Ti₂GeO₆ (Pbcn), (001) facet | ML-r²SCAN+rVV10 | ionization potential (IP): 7.87 eV
amorphous Ti–Ga–P (66 at.% Ti, 19 at.% Ga and 15 at.% P) | ML-r²SCAN (remark: a learned potential made the glass) | volumetric mass density: 5.04 g/cm³